Learned estimates of DFT results for real and hypothetical materials:

## orthorhombic Cr2SeO6 [No. 36]
ML-HSE06 hybrid DFT results
electronic contribution to the dielectric constant: 4.35

## triclinic C19H15FeNO3 [No. 2]
ML-HSE06 hybrid DFT results
electronic contribution to the dielectric constant: 3.04

## monoclinic Ti6IrNbO16 [No. 12]
ML-HSE06 hybrid DFT results
electronic contribution to the dielectric constant: 6.52

## Ag2HfAs2O6 [C2/m]
ML-r2SCAN meta-GGA results
electronic contribution to the dielectric constant: 4.23

## hexagonal Cs6ZnSe4 [No. 186]
ML-HSE06 hybrid DFT results
electronic contribution to the dielectric constant: 3.79

## monoclinic Zn7H28C18O17 [No. 4]
ML-r2SCAN meta-GGA results
ion-clamped dielectric constant (r²SCAN): 2.42

## BaSrCo6P8O28 [Imma]
ML-HSE06 hybrid DFT results
electronic contribution to the dielectric constant: 2.92

## cubic thallium vanadium sulfide [No. 217]
ML-HSE06 hybrid DFT results
electronic contribution to the dielectric constant: 6.88

## trigonal ScRhTeO6 [No. 163]
ML-HSE06, on the structure from r²SCAN results
electronic contribution to the dielectric constant: 4.65

## tetragonal barium metaniobate [No. 83]
ML-HSE06 hybrid DFT results
electronic contribution to the dielectric constant: 4.75

## tetragonal CaZnCdSi3P6 [No. 115]
ML-r2SCAN meta-GGA results
ion-clamped dielectric constant (r²SCAN): 9.5

## triclinic Sn2Ge2O7 [No. 2]
ML-r2SCAN meta-GGA results
ion-clamped dielectric constant (r²SCAN): 4.06